Surrogate-model predictions

At the estimated HSE06 level, Si on Ge's site next to W on Ge's site in quartz-type GeO2 shows a binding energy (positive if they attract) (Si_Ge(0) + W_Ge(0) → Si_Ge–W_Ge(0)) of 0.09 eV.

At the surrogate HSE06 level, a nearest-neighbor pair of a Cr interstitial and Hf on the Zr site in monoclinic ZrO2 shows a binding energy for all-neutral constituents of 0.06 eV.

According to ML-predicted HSE06, P at a site normally held by O with the Mg_Si substitutional defect as its nearest neighbour in α-quartz SiO2 has a reaction energy gain for Mg_Si(-2) + P_O(-1) → Mg_Si–P_O(-3) of -1.34 eV.

At the estimated HSE06 level, F on O's site next to Li on Sc's site in cubic Sc2O3 shows a binding energy (positive if they attract) (between neutral defects) of 4.91 eV.

At the ML-HSE06 level, a complex of substitutional Ge on the W sublattice and a Si atom occupying a W site in 2H-WS2 shows a charge-neutral pair binding energy of 0.1 eV.

At the ML-HSE06 level, C on N's site next to Zn on Si's site in β-Si3N4 [P63/m] shows a binding energy (positive if they attract) (C_N(+1) + Zn_Si(-1) → C_N–Zn_Si(0)) of 1.59 eV.

At the surrogate HSE06 level, a nearest-neighbor pair of interstitial Fe and a Ni_Cd substitution in zinc-blende CdTe shows a binding energy (attraction positive) for Ni_Cd(0) + Fe_i(+2) → Ni_Cd–Fe_i(+2) of 0.11 eV.

At the surrogate HSE06 level, Ga in place of one Mg atom paired with substitutional Te on the O sublattice in MgO [Fm-3m] shows a neutral binding energy of 0.82 eV.

At the surrogate HSE06 level, the Al_Si-Ba_C pair in 4H-SiC [P63mc] shows a binding energy of the complex formed via Al_Si(-1) + Ba_C(0) → Al_Si–Ba_C(-1) of 0.62 eV.

According to ML-predicted HSE06, a silver atom occupying a boron site next to a vacant boron site in hexagonal BN has a charge-conserving binding energy for Ag_B(0) + v_B(-1) → Ag_B–v_B(-1) of 4.18 eV.

At the surrogate HSE06 level, a single Y atom replacing La as a nearest neighbour of C on the La sublattice in hexagonal La2O3 [P-3m1] shows a binding energy (positive if they attract) (C_La(+2) + Y_La(0) → C_La–Y_La(+2)) of 0.39 eV.

At the ML-HSE06 level, the Be-on-Si substitution immediately neighbouring one Ga atom in place of a host Hf atom in hafnon, HfSiO4 shows a binding energy for E_F pinned at mid-gap of -0.57 eV.

According to ML-predicted HSE06, germanium at a zinc site paired with magnesium on the zinc site in ZnTe [F-43m] has a binding energy for all-neutral constituents of 0.15 eV.

According to ML-HSE06, the Mo_Ga-Y_Ga pair in β-Ga2O3 has a reaction energy gain for Mo_Ga(+1) + Y_Ga(0) → Mo_Ga–Y_Ga(+1) of 0.06 eV.

According to surrogate HSE06, the Mo_Al-Cu_i complex in α-Al2O3 has an energy lowering upon pairing, Mo_Al(0) + Cu_i(+1) → Mo_Al–Cu_i(+1) of 0.61 eV.

At the ML-HSE06 level, a C atom at an interstitial site beside substitutional Nb on the Ga sublattice in zinc-blende GaAs shows a binding energy in the neutral charge state of 0.87 eV.

At the surrogate HSE06 level, a carbon atom occupying a sulfur site paired with yttrium substituting for molybdenum in molybdenite (MoS2) [P63/mmc] shows a binding energy (positive if they attract) (between neutral defects) of 0.88 eV.

At the ML-predicted HSE06 level, P on C's site next to interstitial O in diamond (C) shows an association energy for P_C(+1) + O_i(0) → P_C–O_i(+1) of -0.08 eV.

According to surrogate HSE06, the Ag_Ga-C_N complex in hexagonal GaN has a charge-conserving binding energy for Ag_Ga(-1) + C_N(-1) → Ag_Ga–C_N(-2) of 0.05 eV.

At the ML-predicted HSE06 level, an extra F atom between lattice sites directly beside the Zr-on-Cu substitution in cuprite (Cu2O) shows a binding energy for E_F pinned at the valence band's top of 0.63 eV.

According to ML-estimated HSE06, an Al_Ga substitution paired with S on the Sb site in zinc-blende GaSb [F-43m] has a binding energy (positive if they attract) (Al_Ga(0) + S_Sb(+1) → Al_Ga–S_Sb(+1)) of 0.21 eV.

According to ML-HSE06, the Zn vacancy with the Li interstitial as its nearest neighbour in cubic ZnS has a binding energy in the neutral charge state of 3.64 eV.

At the ML-estimated HSE06 level, Mn on Al's site next to Zn on Al's site in wurtzite AlN shows a fixed-charge binding energy for Mn_Al(-1) + Zn_Al(-1) → Mn_Al–Zn_Al(-2) of -0.53 eV.

At the ML-predicted HSE06 level, a single Cu interstitial immediately neighbouring the Si_Ti substitutional defect in rutile TiO2 [P42/mnm] shows a binding energy with pair and constituents neutral of 0.32 eV.

According to surrogate HSE06, a single Mg atom replacing In directly beside B on the In sublattice in zinc-blende InP [F-43m] has a neutral complex dissociation energy of 0.02 eV.

At the ML-estimated HSE06 level, a nearest-neighbor pair of Y in place of one Hf atom and substitutional Lu on the Hf sublattice in o-HfO2 [Pca21] shows a binding energy of the pair in charge state +2 of 0.7 eV.

At the estimated HSE06 level, an interstitial Ni atom and Cl substituting for Si on neighbouring sites in silicon shows a binding energy in the neutral charge state of 0.58 eV.

According to ML-estimated HSE06, the O_Ge substitutional defect and the Ga-on-Ge substitution side by side in diamond-cubic Ge [Fd-3m] has a binding energy evaluated at mid-gap of 0.99 eV.

At the estimated HSE06 level, the 1NN complex of F occupying one O site with one I atom in place of a host O atom in B4 ZnO shows a binding energy (positive if they attract) (between neutral defects) of -0.28 eV.

According to ML-HSE06, the 1NN complex of Mg on the Y sublattice with the Li_i defect in cubic Y2O3 [Ia-3] has a pair binding energy at total charge 0 of 0.74 eV.

At the ML-predicted HSE06 level, a single Ag atom replacing Al next to C at a site normally held by O in rhombohedral LaAlO3 [R-3c] shows a defect-pair binding energy for Ag_Al(-2) + C_O(+2) → Ag_Al–C_O(0) of 1.78 eV.

At the ML-HSE06 level, a nearest-neighbor pair of a Zr_Si substitution and Mn on the Si site in Si2N2O [Cmc21] shows a binding energy (positive if they attract) (Mn_Si(-2) + Zr_Si(0) → Mn_Si–Zr_Si(-2)) of 0.35 eV.